# Approximate values from a learned model

When the C–Be exchange defect in BeAl2C2 [P3m1, #156] (charge: 0) is calculated with ML-r²SCAN, the antisite pair formation energy (nearby sites) is 4.4 eV.
When Cu and Ag on each other's sites in Sc2MnCuAg2 [F-43m] (charge: 0) is calculated with ML-r²SCAN, the antisite pair formation energy (nearby sites) is -0.2 eV.
We ran ML-r²SCAN on the Pd–As exchange defect in Si2Ge3As4Pd18 [Imm2, #44] (charge: 0) and found that its antisite pair formation energy (nearby sites) is 1.6 eV.
We ran ML-r²SCAN on the Fe–Sb exchange defect in Y6FeSb2 [P-62m, #189] (charge: 0) and found that its antisite pair formation energy (nearby sites) is 1.4 eV.
We ran ML-r²SCAN+rVV10 on the Ni–Al exchange defect in Ni3Al2Se6 [P-3m1, #164] (charge: 0) and found that its antisite pair formation energy (nearby sites) is 0.9 eV.
When Ge and Si on each other's sites in Ge7Si25 [P1] (charge: 0) is calculated with ML-r²SCAN, the antisite pair formation energy (nearby sites) is 0.0 eV.
We ran ML-r²SCAN on the N–S exchange defect in Be4P6N12S [I-43m, #217] (charge: 0) and found that its antisite pair formation energy (nearby sites) is 5.1 eV.
We ran ML-r²SCAN on the C–Nb exchange defect in niobium carbide [Fm-3m, #225] (charge: 0) and found that its antisite pair formation energy (nearby sites) is 14.8 eV.
We ran ML-r²SCAN+U on the B–Zn exchange defect in B4Zn3O10 [Cmce, #64] (charge: 0) and found that its antisite pair formation energy (nearby sites) is 2.3 eV.
We ran ML-r²SCAN on Al and S on each other's sites in Zr4Al2S [R-3m] (charge: 0) and found that its antisite pair formation energy (nearby sites) is 1.1 eV.
We ran ML-r²SCAN on the Co–Pt exchange defect in FeCoPt [Imma, #74] (charge: 0) and found that its antisite pair formation energy (nearby sites) is 0.2 eV.
We ran ML-r²SCAN on the Ta–Zr exchange defect in Zr7TaC8 [Fm-3m, #225] (charge: 0) and found that its antisite pair formation energy (nearby sites) is 0.0 eV.